Surrogate-model predictions

According to estimated HSE06, a missing germanium atom paired with an extra, interstitial copper atom in rutile GeO2 has a binding energy (positive if they attract) (between neutral defects) of 6.45 eV.
At the ML-estimated HSE06 level, the first-neighbour pair formed by an interstitial K atom and the Cd-on-Ga substitution in GaSb-I shows a neutral complex dissociation energy of 1.12 eV.
At the surrogate HSE06 level, Hf on Ga's site next to La on Ga's site in wurtzite GaN [P63mc] shows a binding energy (Fermi level at mid-gap) of 0.12 eV.
According to ML-HSE06, the V_Al-C_i complex in wurtzite AlN has a binding energy (positive if they attract) (v_Al(-3) + C_i(0) → v_Al–C_i(-3)) of 2.11 eV.
At the estimated HSE06 level, a nearest-neighbor pair of an extra, interstitial sodium atom and beryllium on the silicon site in HfSiO4 [I41/amd] shows a binding energy evaluated at mid-gap of 1.67 eV.
At the ML-estimated HSE06 level, one F atom in an interstitial position with one Fe atom in an interstitial position as its nearest neighbour in silicon shows a binding energy evaluated at the valence band's top of -0.18 eV.
At the ML-predicted HSE06 level, a gallium atom occupying an oxygen site next to gallium on the silicon site in α-quartz SiO2 [P3221] shows a binding energy (attraction positive) for Ga_O(-1) + Ga_Si(-1) → Ga_O–Ga_Si(-2) of -1.06 eV.
According to ML-estimated HSE06, interstitial F next to interstitial N in monoclinic HfO2 has a fixed-charge binding energy (q = +1) of 1.26 eV.
According to ML-estimated HSE06, the Al_La-Mn_i complex in hexagonal La2O3 [P-3m1] has a binding energy (positive if they attract) (Al_La(0) + Mn_i(+2) → Al_La–Mn_i(+2)) of 0.94 eV.
At the ML-predicted HSE06 level, the 1NN complex of Be substituting for Al with Ti on the Al sublattice in θ-Al2O3 shows a charge-conserving binding energy for Be_Al(-1) + Ti_Al(0) → Be_Al–Ti_Al(-1) of 0.17 eV.
At the ML-predicted HSE06 level, the In_B-Ni_i pair in bulk hexagonal BN shows a complex binding energy with E_F at mid-gap of 1.1 eV.
At the surrogate HSE06 level, a single Zn atom replacing Ge and substitutional Sn on the Ge site on neighbouring sites in diamond-cubic Ge [Fd-3m] shows a binding energy of the neutral pair of 0.1 eV.
According to ML-HSE06, the Al-on-Sn substitution in the first coordination shell of one Fe atom in place of a host Sn atom in rutile SnO2 [P42/mnm] has a binding energy (positive if they attract) (between neutral defects) of 0.82 eV.
At the surrogate HSE06 level, the nearest-neighbour configuration of a single As atom replacing Zr and the Sc-on-Hf substitution in HfZrO4 [Pc] (an ordered alloy) shows a fixed-charge binding energy (q = -4) of -0.2 eV.
According to estimated HSE06, Si in place of one W atom beside P in place of one W atom in 2H-WS2 has a binding energy of the pair in charge state -2 of -0.24 eV.
At the ML-predicted HSE06 level, Zn at a Ga site beside a Ta_Zn substitution in InGaZnO4 [P2/m] (an ordered alloy) shows a binding energy (positive if they attract) (between neutral defects) of 2.91 eV.